amorphous Si54Al46 oxynitride with 27% N
functional: ML-r²SCAN
remark: a learned potential made the glass
predicted gap with tail states: 3.63 eV

non-crystalline Si₀.₅₇Mg₀.₂₃Ta₀.₁₂Al₀.₀₈O₁.₇₉
functional: ML-HSE
remark: a learned potential made the glass
predicted gap with tail states: 5.25 eV

non-crystalline Se₀.₄₂Si₀.₃₄As₀.₁₈Sb₀.₀₆
functional: ML-HSE
remark: a learned potential made the glass
predicted gap without tail states: 2.20 eV

non-crystalline Se₀.₇Si₀.₁₈Ge₀.₁₂
functional: ML-HSE
remark: a learned potential made the glass
predicted gap without tail states: 2.59 eV

non-crystalline silicon scandium titanium oxynitride (Si₀.₇₉Sc₀.₁₄Ti₀.₀₇O₁.₂₁₉N₀.₄₇₄)
functional: ML-HSE
remark: a learned potential made the glass
predicted gap with tail states: 3.58 eV

non-crystalline Se₀.₅₃Ge₀.₂Te₀.₁₅Ga₀.₁₂
functional: ML-r2SCAN+D3
remark: a learned potential made the glass
predicted gap without tail states: 1.41 eV

amorphous Ga40S50Te10
functional: ML-HSE
remark: a learned potential made the glass
predicted gap without tail states: 2.55 eV

non-crystalline Se₀.₇₂Sb₀.₁₅Si₀.₁₃
functional: ML-HSE
remark: a learned potential made the glass
predicted gap without tail states: 2.06 eV

amorphous Ti54Si46 oxynitride with 12% N
functional: ML-HSE
remark: a learned potential made the glass
predicted gap with tail states: 3.40 eV

non-crystalline Al₀.₄₂Si₀.₃₅Y₀.₂₃O₁.₆₈
functional: ML-r²SCAN
remark: a learned potential made the glass
predicted gap with tail states: 4.52 eV

amorphous Ti43Si40Sr17 oxynitride with 18% N
functional: ML-HSE
remark: a learned potential made the glass
predicted gap with tail states: 3.48 eV

non-crystalline Te₀.₇Ge₀.₂₄Ga₀.₀₆
functional: ML-HSE
remark: a learned potential made the glass
predicted gap without tail states: 1.25 eV

non-crystalline silicon yttrium scandium titanium oxynitride (Si₀.₄₁Y₀.₂₈Sc₀.₂₅Ti₀.₀₆O₁.₀₅₆N₀.₄₅₃)
functional: ML-HSE
remark: a learned potential made the glass
predicted gap with tail states: 3.77 eV

non-crystalline S₀.₆₁As₀.₂₂Si₀.₁₅Ge₀.₀₂
functional: ML-r2SCAN+D3
remark: a learned potential made the glass
predicted gap without tail states: 2.43 eV

non-crystalline Sb₀.₄₅Se₀.₃₁Te₀.₁₉S₀.₀₅
functional: ML-HSE
remark: a learned potential made the glass
predicted gap without tail states: 1.53 eV

non-crystalline silicon aluminum oxynitride (Si₀.₉Al₀.₁O₁.₂₇₇N₀.₄₄₉)
functional: ML-r²SCAN
remark: a learned potential made the glass
predicted gap with tail states: 3.97 eV

amorphous Si56Ti38Al6 oxide
functional: ML-r²SCAN
remark: a learned potential made the glass
predicted gap with tail states: 3.23 eV

amorphous Sb29Se17S6Te48
functional: ML-r2SCAN+D3
remark: a learned potential made the glass
predicted gap without tail states: 1.01 eV

non-crystalline yttrium scandium silicon oxynitride (Y₀.₄₃Sc₀.₃₇Si₀.₂O₀.₈₅₁N₀.₅)
functional: ML-r²SCAN
remark: a learned potential made the glass
predicted gap with tail states: 2.99 eV

non-crystalline Si₀.₆₄Ta₀.₂₃Al₀.₁₃O₂.₀₅
functional: ML-r²SCAN
remark: a learned potential made the glass
predicted gap with tail states: 3.84 eV

non-crystalline Al₀.₇₁Sc₀.₁₅Ti₀.₁₁Si₀.₀₃O₁.₅₇
functional: ML-r²SCAN
remark: a learned potential made the glass
predicted gap with tail states: 3.30 eV

non-crystalline Te₀.₄₆Sb₀.₂₄Se₀.₁₇As₀.₁₃
functional: ML-r2SCAN+D3
remark: a learned potential made the glass
predicted gap without tail states: 1.04 eV

amorphous Ge96Ti4 oxynitride with 31% N
functional: ML-HSE
remark: a learned potential made the glass
predicted gap with tail states: 3.34 eV

amorphous Si84Sr16 oxide
functional: ML-HSE
remark: a learned potential made the glass
predicted gap with tail states: 5.47 eV